# Neural-network predictions for possibly hypothetical materials

Task: estimate the ML-r²SCAN+rVV10 result for CsErZnS₃ (Cmcm, #63).
Answer: electron effective mass 0.64 electron masses

Q: What does ML-HSE06 give for F on S's site in SrY2S4 (Cmcm) (remark: further charges may be stable)?
A: The transition level above valence band (+1/0) is 2.22 eV.

Q: What does an ML model of the study of adsorption in HSE06 (starting from r²SCAN's structures) give for the (001) La₂CdGe₃ surface (Fmmm, #69)?
A: The adsorption energy of O by HSE06 is -1.17 eV.

Q: What does ML-r2SCAN give for YWB₄ (Pbam, #55)?
A: The electronic permittivity is 30.5.

Q: What does ML-r2SCAN give for Ti₈W₈C₉N₃ (P31m, #157)?
A: The estimated band gap is 0.00 eV.

Q: What does ML-r²SCAN+rVV10 with HSE06 band edges give for AlSb(110) on Li₂Se(110)?
A: The valence offset (film less substrate) is 2.09 eV.

Task: estimate the ML-r²SCAN+rVV10 result for amorphous 60.4MgO–18.3Ta₂O₅–21.3GeO₂ (mol%) (remark: a learned potential made the glass).
Answer: density 5.58 g/cm³

Task: estimate the ML-r²SCAN+rVV10 with HSE06 band edges result for Fm-3m NaBr(100) on F-43m InSb(110).
Answer: valence offset (film less substrate) -2.72 eV

Q: What does ML-HSE06 give for the (010) RbVO₃ surface (Pbcm, #57) (from the bulk band edges)?
A: The ionization energy is 7.68 eV.

Task: estimate the ML-r2SCAN result for MnTc (P4/mmm, #123).
Answer: mean linear thermal expansion at 300 K 9.2 ppm/K

Q: What does ML-r2SCAN give for RuOs₂IrB₆ (P2₁/c, #14)?
A: The estimated band gap is 0.00 eV.

Q: What does ML-r²SCAN+rVV10 give for Cu(111) on Al-ended Ti2AlC(0001) (211 MAX structure) (remark: this method failed a lab check)?
A: The work of separation is 3.29 J/m².

Task: estimate the ML-r²SCAN+rVV10 result for Li₂Te(110) covered by SrMg₂Bi₂(0001) (remark: this method failed a lab check).
Answer: work of separation 0.54 J/m²

Q: What does ML-r²SCAN with HSE06 band edges give for W on Ta's site in SrTaF7 (P21/m) (remark: further charges may be stable)?
A: The transition level above valence band (0/-1) is 6.22 eV.

Task: estimate the ML-r2SCAN result for a ZrH contact on GaP(110).
Answer: interface energy -0.62 J/m²

Task: estimate the ML-r2SCAN result for LaRu2Zn2B (P4/mmm).
Answer: shear modulus 76 GPa